According to ML-r²SCAN, YZn₂Ge₄SbO₁₄ (P-31c) has a highest infrared-active longitudinal optical mode frequency of 835 cm-1.

According to ML-r2SCAN+U, HfTlO₃ (R-3c) has a T_Debye of 374 K.

At the ML-r²SCAN level, HfCuGaB (P4/nmm) shows a LSPR quality factor −ε′/ε″ (λ = 633 nm) of 0.05.

According to ML-r²SCAN, ZrRbNa5GaAs2 (C2/m) has an E of 22.5 GPa.